AuCaAg3 (Cmcm) was studied in ML-DFT (r2SCAN), where its figure of merit ρλ along the optimal transport axis equals 13.7 ×10⁻¹⁶ Ω m². Ca₂AgCu₄Ge₃ (P4̄m2) was studied in ML-DFT (r2SCAN), where its figure of merit ρλ along the optimal transport axis equals 11.6 ×10⁻¹⁶ Ω m². Ba₄PtCu (C2/c) was studied in ML-r2SCAN+rVV10, where its figure of merit ρλ along the optimal transport axis equals 32.9 ×10⁻¹⁶ Ω m². Co₄Pb (Cmmm) was studied in ML-DFT (r2SCAN), where its figure of merit ρλ along the optimal transport axis equals 8.8 ×10⁻¹⁶ Ω m². Ca₂P₃Bi (Fmmm) was studied in ML-DFT (r2SCAN), where its figure of merit ρλ along the optimal transport axis equals 36.6 ×10⁻¹⁶ Ω m². Within ML-DFT (r2SCAN), Ba₄Sr₈Cu₂AgPt₉ (Pmm2) is found to have a figure of merit ρλ along the optimal transport axis of 38.5 ×10⁻¹⁶ Ω m². Within ML-DFT (r2SCAN), Zr₁₂Ni₄P₇S (Fmmm) is found to have a figure of merit ρλ along the optimal transport axis of 19.3 ×10⁻¹⁶ Ω m². Ba₂Pd₃Sb₄ (Fmmm) was studied in ML-r2SCAN+rVV10, where its figure of merit ρλ along the optimal transport axis equals 25.3 ×10⁻¹⁶ Ω m². HfIn₂Cu₆C₃ (P2₁) was studied in ML-DFT (r2SCAN), where its figure of merit ρλ along the optimal transport axis equals 16.9 ×10⁻¹⁶ Ω m². ZrLaGe₂ (Cmcm) was studied in ML-DFT (r2SCAN), where its figure of merit ρλ along the optimal transport axis equals 17.5 ×10⁻¹⁶ Ω m². RuIn₂Si₂ (I4/mmm) was studied in ML-DFT (r2SCAN), where its figure of merit ρλ along the optimal transport axis equals 12.6 ×10⁻¹⁶ Ω m². Sc₂ZnAl₅ (Pbam) was studied in ML-DFT (r2SCAN), where its figure of merit ρλ along the optimal transport axis equals 15.2 ×10⁻¹⁶ Ω m².